Output of a DFT surrogate (not simulated directly):

With ML-DFT-r2SCAN, we obtain for the (010) surface of orthorhombic CaCo5P3 in #63 a work function of 3.41 eV.
With ML-HSE06 on a learned potential's paths, we obtain for v(O) migration in monoclinic Hf2N2O in #11 (ion charge: 3, path: the easiest) a migration energy barrier of 1.61 eV.
With ML-r²SCAN+rVV10 on a learned potential's paths, we obtain for F(i) migration in monoclinic F5InSr in #15 (ion charge: 1, path: the easiest) a migration energy barrier of 0.33 eV.
With ML-r²SCAN+rVV10, we obtain for 42.4Ta2O5–27.1Al2O3–30.5GeO2 glass (mol%) (remark: a learned potential made the glass) an elastic modulus (E) of 93 GPa.
With ML-DFT-r2SCAN, we obtain for trigonal Ba4Ir2S9 in #164 a bulk elastic modulus of 52 GPa.
Calculations on NbCr2 on Si(001), with segregated W with ML-DFT-r2SCAN yield a specific interfacial energy of 0.60 J m⁻².
Calculations on the NiSi2(111)/1L GaSe junction with ML-r²SCAN+rVV10 yield a rigid work of separation of 0.32 J m⁻².
With ML-r²SCAN+rVV10 with HSE06 band edges, we obtain for LiGa(100) [Fd-3m] on a Ca3PN(110) [Pm-3m] substrate (remark: this method failed a lab check) a ΦBn of 1.10 eV.